A fitted model's guesses for materials that may not exist (not calculations)

Calculations on a neutral Zn vacancy defect in ZnInAlSe4 in I-4 (Zn-rich chemical potentials) with ML-r2SCAN+rVV10 yield a formation energy E_f of 3.63 eV. With ML-r2SCAN, we obtain for a neutral O vacancy defect in Hf4MoC3O2 in R-3m (O-rich chemical potentials) a formation energy E_f of 5.09 eV. With ML-r2SCAN, we obtain for a neutral Sc vacancy defect in ScSn in P4mm (Sc-rich chemical potentials) a formation energy E_f of 1.96 eV. Calculations on a neutral O vacancy defect in NiHf(AcO3)2 in C2/c (O-rich chemical potentials) with ML-r2SCAN+U yield a formation energy E_f of 6.19 eV.